Machine-learning estimates, not calculations

RbDyS2(10-14)/Ag2GeO3(011) interface; surrogate r2SCAN+rVV10; work of interfacial separation: 1.2 J/m²